Machine-learning estimates, not calculations

crystal, theory, remark, interfacial work of separation [J/m2]
Cu3Au-type HfIr3 (100)/hexagonal tungsten diselenide (0001), estimated r²SCAN+rVV10, this method failed a lab check: work of separation, 1.63
L12 VRh3 (110)/tetragonal tantalum dioxide (110), estimated r²SCAN+rVV10, -, 2.45
orthorhombic silver copper sulfide (110)/cubic germanium (110), estimated r²SCAN+rVV10, -, 1.13
orthorhombic Cd2GeAs4 (001)/cubic lithium chloride (100), estimated r²SCAN+rVV10, -, 0.28
monoclinic Hf2Te (001)/cubic boron nitride (110), estimated r²SCAN+rVV10, this method failed a lab check: work of separation, 1.11
magnesium (0001) deposited on scandium phosphate (100) (zircon type), estimated r²SCAN+rVV10, this method failed a lab check: a work of adhesion's change between two substrates, 0.63
bcc chromium (111)/tetragonal dinickel boride (110), estimated r²SCAN+rVV10, -, 5.52
hexagonal tungsten carbide (10-10)/tetragonal dimolybdenum boride (001), estimated r²SCAN+rVV10, -, 6.38
rutile-type iridium oxide (110)/tetragonal tantalum dioxide (110), estimated r²SCAN+rVV10, -, 2.88
rhombohedral cadmium chloride (0001)/rhombohedral RbDyO2 (10-14), estimated r²SCAN+rVV10, -, 0.35
monoclinic bismuth dioxide (111)/rhombohedral MgAl2Se4 (0001), estimated r²SCAN+rVV10, -, 0.59
cubic HfRu (110)/t-HfO2 (100), estimated r²SCAN+rVV10, this method failed a lab check: work of separation, 2.11